Estimates, from a fitted model

# ML-estimated bandgap [eV]; ML-estimated Debye temperature [K]; ML-estimated static relative permittivity; ML-estimated formation energy [eV/atom]
In0.99Al0.01SnAsSe 0.42 184 19 -0.36
Sb₀.₁₇Zr₀.₆Nb₀.₄S₂ 0.51 290 28 -1.43
AlZnGaPbO₆ 2.9 438 13 -2.05
Na₂BaSiS₄ 4.2 269 10 -1.60
Zn₀.₀₄Mg₀.₉₆Se₂ 2.4 293 11 -0.98
Mg₀.₄₈Hg₀.₅₂Se 1.4 178 13 -0.82
MgTa₂S₆ 1.2 253 35 -1.20
Gd₃Mg₃Nb₂As₃O₈ 1.4 374 20 -2.65
Eu₀.₄Dy₀.₆PO₄ 3.7 459 10 -3.28
Se₁.₈₇WS₀.₁₃ 1.6 236 13 -0.65
GaSb₀.₉₉P₀.₀₁ 0.68 271 16 -0.22
Ge0.08P0.92 1.3 331 11 -0.04
BaNaPO4 7.1 385 10 -2.99
CaK₂Se₂O₆ 5.2 315 7.8 -1.89
SrMg2Al3InN6 3.4 581 15 -1.16
Na₁₀Mn₃Ir₂O₁₅ 0.61 427 12 -1.77
CaGaBSe₄ 2.8 237 11 -0.97
Ca₀.₂Sr₀.₈I₂ 5.3 133 7.4 -1.90
La10Se13.75S0.25O 2.1 232 20 -2.40
YSr₂PO₆ 6.1 511 15 -3.40
InP₀.₁₈As₀.₈₂ 0.53 249 15 -0.31
Ba3NdAlO6 4.8 341 21 -3.30
WSe₀.₃₃Te₁.₆₇ 0.51 153 16 -0.21
AlAs₀.₂₉Sb₀.₇₁ 1.6 318 11 -0.35
Sn₀.₉₃Co₀.₀₇O₂ 3.6 537 13 -1.94
Si₂AsPd₃C₃Cl₂NO₁₈ 2.6 279 4.9 -1.34
MgAg2Te1.92Se0.08 1.2 157 16 -0.47
HoCr₀.₂Fe₀.₈O₃ 2.0 472 24 -2.90
Bi₃Te₄ 0.13 158 110 -0.16
Sb2Se2.9S0.1 1.2 174 80 -0.26
CsPb₀.₂Sn₀.₈I₃ 1.3 116 31 -1.04
TbBiO₃ 2.8 288 29 -2.53